Estimates for ideal, clean interfaces

ML-predicted r²SCAN+rVV10 gives SrZn₂As₂(10-11) with a FeCo(110) overlayer (remark: this method failed a lab check: work of separation) a work of separation of 1.69 J/m².
ML-predicted r²SCAN+rVV10 gives Ti₂GaN(0001) with a VIr₃(100) overlayer a work of separation of 6.7 J/m².
ML-predicted r²SCAN+rVV10 gives Ba₂Bi₂O₅(100) with a titanium monosilicide (001) overlayer (remark: this method failed a lab check: work of separation) a work of separation of 1.41 J/m².
ML-predicted r²SCAN+rVV10 gives lanthanum copper oxysulfide (001) with a palladium sulfide (001) overlayer a work of separation of 1.51 J/m².